Machine-learning estimates, not calculations

[surrogate r²SCAN+rVV10] AlGaN2(010) [Pmc2_1] [wurtzite (10-10)] deposited on zirconia(100) [Pca2_1]: work of separation = 1.77 J/m²
[surrogate r²SCAN+rVV10] Co2AlSi2(11-20) [P-3m1] deposited on lanthanum rhodate (001) [Pnma] (remark: this method failed a lab check: work of separation): work of separation = 2.74 J/m²
[surrogate r²SCAN+rVV10] scandium trialuminide (100) [Pm-3m] deposited on palladium diarsenide (100) [Pa-3]: work of separation = 2.39 J/m²
[surrogate r²SCAN+rVV10] zinc metasilicate (100) [C2/c] deposited on distrontium silicide (100) [Pnma]: work of separation = 2.47 J/m²
[surrogate r²SCAN+rVV10] V2GaC(0001) [P6_3/mmc] deposited on yttrium orthoaluminate (110) [Pnma] (remark: this method failed a lab check: work of separation): work of separation = 1.96 J/m²
[surrogate r²SCAN+rVV10] ruthenium diboride (100) [Pmmn] deposited on titanium trialuminide (112) [I4/mmm]: work of separation = 3.59 J/m²
[surrogate r²SCAN+rVV10] gallium(111) [Cmce] deposited on rhodium trifluoride (10-14) [R-3c] (remark: this method failed a lab check: work of separation): work of separation = 2.86 J/m²
[surrogate r²SCAN+rVV10] aluminum fluoride (01-12) [R-3c] deposited on gallium fluoride (10-14) [R-3c]: work of separation = 1.09 J/m²
[surrogate r²SCAN+rVV10] I4/mmm PbF4(001) on Fm-3m BaO(100): work of separation = 1.01 J/m²
[surrogate r²SCAN+rVV10] potassium tetrachloropalladate(II) (100) [P4/mmm] deposited on bismuth selenide (0001) [R-3m]: work of separation = 0.17 J/m²
[surrogate r²SCAN+rVV10] tantalum carbide (100) [Fm-3m] deposited on iridium triarsenide (110) [Im-3] (remark: this method failed a lab check: work of separation): work of separation = 1.73 J/m²
[surrogate r²SCAN+rVV10] Im-3m Li(110) on P63/mcm Zr5Al3C(10-11): work of separation = 1.87 J/m²
[surrogate r²SCAN+rVV10] nickel diantimonide (010) [Pnnm] deposited on barium orthotitanate (10-1) [P2_1/c] (remark: this method failed a lab check: work of separation): work of separation = 0.77 J/m²
[surrogate r²SCAN+rVV10] Os(0001) on ZnAl2O4(001) (spinel structure) (remark: this method failed a lab check: a work of adhesion's change between two substrates): work of separation = 1.08 J/m²
[surrogate r²SCAN+rVV10] Ti3Se4(10-10) [P6_3/m] deposited on dysprosium dihydride (110) [Fm-3m]: work of separation = 1.63 J/m²
[surrogate r²SCAN+rVV10] trimolybdenum silicide (110) [Pm-3n] deposited on Nb3B2(100) [P4/mbm]: work of separation = 5.22 J/m²
[surrogate r²SCAN+rVV10] Pm-3m FeNi3(110) on Pnma Ca2SiO4(100) (remark: this method failed a lab check: work of separation): work of separation = 1.38 J/m²
[surrogate r²SCAN+rVV10] palladium diarsenide (110) [Pa-3] deposited on lanthanum yttrium oxide (100) [Pnma] (remark: this method failed a lab check: work of separation): work of separation = 1.11 J/m²
[surrogate r²SCAN+rVV10] discandium carbide (0001) [P-3m1] deposited on chromium(110) [Im-3m]: work of separation = 2.84 J/m²
[surrogate r²SCAN+rVV10] Al(001) on LaAlO3(11−20) (rhombohedral perovskite structure) (remark: this method failed a lab check: a work of adhesion's change between two substrates): work of separation = 1.33 J/m²
[surrogate r²SCAN+rVV10] Pbcn CaNb2O6(100) on R-3m Ba3V2O8(01-12): work of separation = 1.17 J/m²
[surrogate r²SCAN+rVV10] PaIr3(110) [Pm-3m] deposited on Ba3P4(010) [Fdd2] (remark: this method failed a lab check: work of separation): work of separation = 3.21 J/m²
[surrogate r²SCAN+rVV10] vanadium nitride (100) [Fm-3m] deposited on NdPt2(100) [Fd-3m]: work of separation = 2.05 J/m²
[surrogate r²SCAN+rVV10] HfW2(110) [Fd-3m] deposited on calcium fluoride (110) [Fm-3m] (remark: this method failed a lab check: work of separation): work of separation = 1.16 J/m²